Surrogate-model predictions

zinc blende boron arsenide, Li-for-B substitution paired with a Cu interstitial defect | surrogate DFT-HSE06 | pairing energy for (Li_B-Cu_i)^{-} formed from Li_B^{2-} + Cu_i^{+} (> 0 is attractive) 1.62 eV
α-alumina (#167), P-for-O substitution paired with an Y-for-Al substitution | estimated DFT-HSE06 | pairing energy for neutral defects (> 0 is attractive) 0.22 eV
zinc blende aluminum arsenide, F-for-As substitution paired with a Te-for-As substitution | surrogate DFT-HSE06 | pairing energy for (F_As-Te_As)^{3+} formed from F_As^{2+} + Te_As^{+} (> 0 is attractive) -0.41 eV
argutite (germanium dioxide), La-for-Ge substitution paired with a Lu-for-Ge substitution | ML-DFT-HSE06 | pairing energy for (La_Ge-Lu_Ge)^{2-} formed from La_Ge^{-} + Lu_Ge^{-} (> 0 is attractive) -0.21 eV
zinc blende indium phosphide, Al-for-In substitution paired with a Mn interstitial defect | ML-predicted DFT-HSE06 | pairing energy for (Al_In-Mn_i)^{2+} formed from Al_In^{0} + Mn_i^{2+} (> 0 is attractive) 0.1 eV
monoclinic zirconia, Sn-for-Zr substitution paired with a Ta-for-Zr substitution | ML-DFT-HSE06 | pairing energy for (Sn_Zr-Ta_Zr)^{-} formed from Sn_Zr^{2-} + Ta_Zr^{+} (> 0 is attractive) 0.47 eV
HZO (#7), O-on-Zr antisite paired with a Si-for-Hf substitution, ordered arrangement of the alloy atoms | ML-DFT-HSE06 | pairing energy for (O_Zr-Si_Hf)^{2-} formed from O_Zr^{2-} + Si_Hf^{0} (> 0 is attractive) 0.9 eV
hexagonal lanthanum oxide (#164), C-for-La substitution paired with a vacant La site | ML-predicted DFT-HSE06 | pairing energy for (C_La-Va_La)^{2-} formed from C_La^{+} + Va_La^{3-} (> 0 is attractive) 0.92 eV
o-hafnium oxide (#29), As-for-Hf substitution paired with a H interstitial defect | ML-predicted DFT-HSE06 | pairing energy for (As_Hf-H_i)^{4-} formed from As_Hf^{3-} + H_i^{-} (> 0 is attractive) 0.44 eV
wurtzite GaN (P63mc), C on Ga's site next to Re on Ga's site | estimated DFT-HSE06 | pairing energy for (C_Ga-Re_Ga)^{2+} formed from C_Ga^{+} + Re_Ga^{+} (> 0 is attractive) 0.26 eV
MgO (Fm-3m), F on O's site next to interstitial Mn | estimated DFT-HSE06 | pairing energy for (F_O-Mn_i)^{4+} formed from F_O^{+} + Mn_i^{3+} (> 0 is attractive) -1.29 eV
4H-silicon carbide (#186), B-for-C substitution paired with a N interstitial defect | ML-estimated DFT-HSE06 | pairing energy for (B_C-N_i)^{0} formed from B_C^{-} + N_i^{+} (> 0 is attractive) 1.85 eV
alpha-quartz SiO2 (P3221), As on O's site next to F on O's site | ML-estimated DFT-HSE06 | pairing energy for (As_O-F_O)^{0} formed from As_O^{-} + F_O^{+} (> 0 is attractive) 2.75 eV
rutile titanium dioxide, Ca-for-Ti substitution paired with a vacant Ti site | ML-DFT-HSE06 | pairing energy for (Ca_Ti-Va_Ti)^{0} formed from Ca_Ti^{0} + Va_Ti^{0} (> 0 is attractive) 0.99 eV
zinc blende ZnSe, K-for-Zn substitution paired with an Y-for-Zn substitution | ML-estimated DFT-HSE06 | pairing energy for neutral defects (> 0 is attractive) 2.69 eV
β-silicon nitride, Fe-for-Si substitution paired with an O-for-N substitution | ML-estimated DFT-HSE06 | pairing energy for neutral defects (> 0 is attractive) 4.38 eV